We used a machine-learned model to estimate what the named method would give for every value below; these are not calculations or measurements. Some random noise has been added.

For substitutional As at the boundary between SiGe (110) and a film of Mo3Ge (remark: an idealized interface), the bulk-to-interface segregation energy expected from ML-predicted DFT-r2SCAN is -0.8 eV.
Applied to the TiAl (101)/polar orthorhombic hafnia-type ZrO2 (210) junction incorporating Si at an areal density of 11.2 nm^-2 (remark: this method failed a lab check: a work of adhesion's change between two substrates), ML-predicted r2SCAN+rVV10 gives the work of separation (relaxed separated slabs minus the joined interface, per unit area, with the impurity on its preferred side) as 1.2 J m⁻².
Property: bulk-to-interface segregation energy; system: the PtTe2/Si (110) interface with a single Zn atom replacing Si (remark: an idealized interface); ML-predicted DFT-r2SCAN value: -1.5 eV.
For a system consisting of Te at a site normally held by Si where WNi4 meets Si (110) (remark: an idealized interface), the ML-predicted DFT-r2SCAN interface segregation energy is about -1.9 eV.
Property: interface segregation energy (referenced to the dopant inside the semiconductor, negative if the best interface site attracts it); system: the Ta_i defect at the junction of V2Ga5 and SiGe (100) (remark: an idealized interface); ML-predicted DFT-r2SCAN value: -1.99 eV.
Property: separation energy per unit area (after relaxation, impurity kept on the side that minimizes the energy); system: the Nb (110)/Ti2N (111) stack with 1.0e15 H atoms per square centimetre between the layers (remark: not checked against measurements); ML-predicted DFT-r2SCAN value: 2.6 J m⁻².
For interstitial Ni attached to a vacant site bordered by four S in substitutional positions in Ge (germanium), the interstitial detachment energy (cost of moving the added interstitial far from the cluster, all species neutral) at the ML-predicted DFT-HSE06 level of theory is 1.36 eV.
ML-predicted DFT-r2SCAN | Ag (111) in contact with Zr-terminated CaZrO3 (010) across an interface containing F at a dose of 1.2e15 cm^-2 (remark: not checked against measurements) | relaxed work of separation (impurity left on the energetically preferred surface) | about 1.1 J m⁻²
For a single Zn interstitial located at the Si (110)/ZrSi2 boundary (remark: an idealized interface), the segregation energy (negative when the best interface site is more stable than a site inside the semiconductor) at the ML-predicted DFT-r2SCAN level of theory is -2.7 eV.
When zinc in an interstitial position adjacent to hydrogen replacing antimony in GaSb-I is treated with ML-predicted DFT-HSE06, the binding energy (positive if they attract) (between neutral defects) is about 2.8 eV.
Turning to a Ti–Fe defect pair (Ti$_{\mathrm{C}}$–Fe$_{\mathrm{C}}$) in C (Fd$\bar{3}$m), the ML-predicted DFT-HSE06 binding energy for neutral defects (isolated defects minus complex) amounts to about 1.36 eV.
With the ML-predicted DFT-HSE06 functional, the E_bind (neutral pair from neutral constituents, energy released on pairing) for the manganese interstitial complexed with a vanadium substitutional in Si works out to 1.5 eV.
We report the ML-predicted DFT-HSE06 binding energy (positive if they attract) (between neutral defects) for a substitutional zinc impurity at the lanthanum site paired with the ruthenium interstitial in hexagonal lanthanum sesquioxide as 4.8 eV.
